CrMo$_{2}$Ta$_{2}$ intermetallic (C2/c)
functional: ML-r2SCAN
B$_{0}$: 222 GPa

yttrium iridium tungsten oxide (YIrW$_{3}$O$_{12}$) (R$\bar{3}$)
functional: ML-r2SCAN
B$_{0}$: 22.9 GPa

Sr$_{3}$Al$_{3}$Ge$_{2}$SbO$_{14}$ (P321)
functional: ML-PBEsol
B$_{0}$: 103 GPa

TbY$_{4}$Ni intermetallic (C2/c)
functional: ML-r2SCAN
B$_{0}$: 42.9 GPa

thorium nickel hydride (ThNi$_{2}$H$_{6}$) (P$\bar{6}$2m)
functional: ML-r2SCAN
B$_{0}$: 128 GPa

calcium palladium nitride (CaPd$_{2}$N$_{2}$) (I4/mmm)
functional: ML-r2SCAN
B$_{0}$: 130 GPa

scandium titanium zinc nitride (ScTi$_{2}$ZnN) (P4/mmm)
functional: ML-r2SCAN
B$_{0}$: 147 GPa

hafnium zinc bismuth nitride (Hf$_{9}$ZnBi$_{2}$N$_{5}$) (P6$_{3}$/mmc)
functional: ML-r2SCAN
B$_{0}$: 165 GPa

zirconium technetium nitride (Zr$_{31}$TcN$_{32}$) (Pm$\bar{3}$m)
functional: ML-r2SCAN
B$_{0}$: 265 GPa

LiCoGa$_{2}$ intermetallic (Fm$\bar{3}$m)
functional: ML-r2SCAN
B$_{0}$: 103 GPa

C$_{10}$N$_{2}$PoF$_{6}$ (P2$_{1}$)
functional: ML-r²SCAN+D4
B$_{0}$: 12.0 GPa

Sr$_{5}$Si$_{5}$Sb$_{2}$As$_{3}$Ir$_{10}$ (I4mm)
functional: ML-r2SCAN
B$_{0}$: 105 GPa

LaRhZn$_{2}$ intermetallic (Pmmn)
functional: ML-r2SCAN
B$_{0}$: 78 GPa

ZrCoGa (P-62m)
functional: ML-r2SCAN
B$_{0}$: 144 GPa

In$_{3}$Fe$_{6}$Ag$_{9}$Au$_{8}$ intermetallic (P$\bar{3}$m1)
functional: ML-r2SCAN
B$_{0}$: 118 GPa

Nb$_{2}$SiS (Pmm2)
functional: ML-r2SCAN
B$_{0}$: 179 GPa

cesium palladium sulfide (CsPd$_{3}$S$_{4}$) (I4/mmm)
functional: ML-r2SCAN
B$_{0}$: 35.4 GPa

Hf$_{16}$Si$_{31}$P (Fmm2)
functional: ML-PBEsol
B$_{0}$: 141 GPa

In$_{3}$CaIr$_{2}$ intermetallic (Im$\bar{3}$m)
functional: ML-r2SCAN
B$_{0}$: 106 GPa

NdRuSi (P4/nmm)
functional: ML-PBEsol
B$_{0}$: 87 GPa

potassium rubidium sulfide (KRbS$_{5}$) (Ibam)
functional: ML-r2SCAN
B$_{0}$: 14.0 GPa

titanium iron nickel telluride (Ti$_{16}$Fe$_{3}$NiTe$_{32}$) (Cmcm)
functional: ML-r2SCAN
B$_{0}$: 38.0 GPa

ZnZr2Si6 (Immm)
functional: ML-r2SCAN
B$_{0}$: 122 GPa

barium tin oxide (Ba$_{3}$SnO$_{5}$) (P4/mmm)
functional: ML-r2SCAN
B$_{0}$: 88 GPa

barium rhodium zinc nitride (Ba$_{2}$RhZnN) (P4/mmm)
functional: ML-r²SCAN+rVV10
B$_{0}$: 62 GPa

bismuth indium oxide (BiIn$_{3}$O$_{6}$) (P$\bar{1}$)
functional: ML-r²SCAN+U
B$_{0}$: 134 GPa

YTi2CN2 (P63/mmc)
functional: ML-r2SCAN
B$_{0}$: 233 GPa

ZrSi$_{9}$O$_{20}$ (C2/m)
functional: ML-r2SCAN
B$_{0}$: 45.3 GPa

Na$_{4}$Ni$_{3}$Ti$_{3}$Ta$_{2}$O$_{16}$ (Cm)
functional: ML-r²SCAN+U
B$_{0}$: 131 GPa

BeSiAsF$_{4}$ (C2)
functional: ML-r²SCAN+U
B$_{0}$: 16.6 GPa

lanthanum aluminum telluride (La$_{3}$AlTe$_{6}$) (Cmc2$_{1}$)
functional: ML-r²SCAN+rVV10
B$_{0}$: 40.6 GPa

sodium nickel chromium oxide (Na$_{2}$Ni$_{2}$Cr$_{3}$O$_{12}$) (P$\bar{1}$)
functional: ML-r²SCAN+U
B$_{0}$: 56 GPa